Machine-learning estimates, not calculations

| Crystal | Theory | Remark | W_sep [J/m²] |
|---|---|---|---|
| P63/mmc Ti2GaN(0001) on Pnnm Pd2B(110) | ML-estimated r2SCAN+rVV10 | - | 3.96 |
| ZrTe₂(0001) (P3̄m1) with a NiSb(101̄0) (P6₃/mmc) overlayer | ML-estimated r2SCAN+rVV10 | - | 0.35 |
| P4/mbm Nb3Si2(111) on P21/c MoO2(010) | ML-estimated r2SCAN+rVV10 | - | 2.65 |
| HfN(100) (Fm3̄m) with a FeAl₆(001) (Cmcm) overlayer | ML-estimated r2SCAN+rVV10 | - | 1.88 |
| CuZn(110) on Mo-ended Mo3Si(001) (A15 structure) | ML-estimated r2SCAN+rVV10 | this method has passed no lab check, and failed one on pairs that react | 3.09 |
| Cu(111) (Fm3̄m) with a MgAu(110) (Pm3̄m) overlayer | ML-estimated r2SCAN+rVV10 | - | 2.53 |
| P43212 ZnP2(001) on I4/mmm CaO2(001) | ML-estimated r2SCAN+rVV10 | - | 0.56 |
| I4/mcm Mo5Si3(110) on F-43m NbFeSb(110) | ML-estimated r2SCAN+rVV10 | this method failed a lab check: work of separation | 3.52 |
| LaRh₂(110) (Fd3̄m) with a HoHg(110) (Pm3̄m) overlayer | ML-estimated r2SCAN+rVV10 | - | 3.09 |
| P63/mmc SrAgP(10-12) on Fm-3m KCl(100) | ML-estimated r2SCAN+rVV10 | - | 0.46 |
| P4/mmm TiAlN2(001) [rock salt (100)] on P63/mmc Cd(10-11) | ML-estimated r2SCAN+rVV10 | - | 1.22 |
| KLaS₂(0001) (R3̄m) with a ZrSi₂(021) (Cmcm) overlayer | ML-estimated r2SCAN+rVV10 | this method failed a lab check: work of separation | 0.34 |
| FeAl₃Si₂(001) (Pbcn) with a TiIr₃(100) (Pm3̄m) overlayer | ML-estimated r2SCAN+rVV10 | - | 5.55 |
| Fm-3m Ir(100) on Pm-3m KHgF3(110) | ML-estimated r2SCAN+rVV10 | this method failed a lab check: work of separation | 1.88 |
| Gd₂Ti₂O₇(110) (Fd3̄m) with a Ge(110) (Fd3̄m) overlayer | ML-estimated r2SCAN+rVV10 | - | 0.75 |
| Bi₂Te₃(0001) (R3̄m) with a Bi₂Te₂S(0001) (R3̄m) overlayer | ML-estimated r2SCAN+rVV10 | - | 0.3 |
| Cmcm NaAlF4(010) on Pca21 HfO2(110) | ML-estimated r2SCAN+rVV10 | - | 1.47 |
| Pd₁₃Te₃(100) (Fd3̄m) with an ErAs(100) (Fm3̄m) overlayer | ML-estimated r2SCAN+rVV10 | - | 2.19 |
| Co₂AlSi₂(011̄1) (P3̄m1) with a LaSe(100) (Fm3̄m) overlayer | ML-estimated r2SCAN+rVV10 | - | 1.59 |
| LiTl(111) (Pm3̄m) with a TiAl₃(112) (I4/mmm) overlayer | ML-estimated r2SCAN+rVV10 | - | 1.47 |
| SmRh(100) (Pm3̄m) with a PtAl(111) (P2₁3) overlayer | ML-estimated r2SCAN+rVV10 | - | 3.96 |
| TbHg(100) (Pm3̄m) with an Y₃Ge₄(001) (Cmcm) overlayer | ML-estimated r2SCAN+rVV10 | - | 2.34 |
| Pm-3m NbRh3(111) on Pm-3m ZrIr3(100) | ML-estimated r2SCAN+rVV10 | - | 5.21 |
| PaOBr₃(101̄) (C2/m) with a LiBr(100) (Fm3̄m) overlayer | ML-estimated r2SCAN+rVV10 | - | 0.17 |
| Cu₃NbS₄(110) (P4̄3m) with a LiZnP(110) (F4̄3m) overlayer | ML-estimated r2SCAN+rVV10 | - | 1.02 |
| Na(100) (Im3̄m) with a NbB(010) (Cmcm) overlayer | ML-estimated r2SCAN+rVV10 | - | 1.08 |
| Al₂O₃(100) (C2/m) with a RbI(110) (Fm3̄m) overlayer | ML-estimated r2SCAN+rVV10 | - | 0.25 |
| Ba(110) in contact with N-ended Ti₃AlN(111) | ML-estimated r2SCAN+rVV10 | this method has passed no lab check, and failed one on pairs that react | 1.82 |
| Nb(110) (Im3̄m) with a Sn(110) (I4₁/amd) overlayer | ML-estimated r2SCAN+rVV10 | - | 2.8 |
| BeAl₂O₄(100) (Pnma) with a NaInS₂(101̄4) (R3̄m) overlayer | ML-estimated r2SCAN+rVV10 | - | 0.9 |
| SrZn₂P₂(101̄1) (P3̄m1) with an Al(100) (Fm3̄m) overlayer | ML-estimated r2SCAN+rVV10 | this method failed a lab check: work of separation | 0.75 |
| W(100) (Im3̄m) with a TiSi₂(001) (Cmcm) overlayer | ML-estimated r2SCAN+rVV10 | - | 4.74 |